At the ML-HSE06 with spin–orbit coupling level, GaAs/Al0.1875Ga0.8125As0.5P0.5 on GaAs(110) (remark: this method failed a lab check) shows an E_v(GaAs) - E_v(Al0.1875Ga0.8125As0.5P0.5) of 0.3 eV.
At the ML-HSE06 with spin–orbit coupling level, the InAs0.9375Sb0.0625/In0.25Al0.125Ga0.625As0.125Sb0.875 heterojunction on a (001) GaSb substrate (remark: this method failed a lab check) shows an E_v(InAs0.9375Sb0.0625) - E_v(In0.25Al0.125Ga0.625As0.125Sb0.875) of -0.5 eV.
According to ML-r²SCAN, the lead chloride phosphate (10-10) surface in P63/m has an IP of 6.4 eV.
At the ML-RPBE level, the La2YMgO (115) surface in P4/mmm shows an E_ads(H) from RPBE of -0.8 eV.
According to ML-r²SCAN, a ZrGa contact on In2AsP(110) has an interfacial energy of -0.2 J m-2.
According to ML-r²SCAN, a largely disordered Al3Ru/hafnium silicate stack (remark: a learned potential made the glass; this method failed a lab check) has an effective work function of the metal on the dielectric of 3.9 eV.
At the ML-r²SCAN+rVV10 level, TlRuBr6 in R-3 shows a m_e* of 2.4 m0.
According to ML-HSE06 with spin–orbit coupling, the In0.8125Ga0.1875As/MgS0.4375Te0.5625 heterojunction on a (001) GaSb substrate (remark: this method failed a lab check) has an E_c(MgS0.4375Te0.5625) - E_c(In0.8125Ga0.1875As) of 1.6 eV.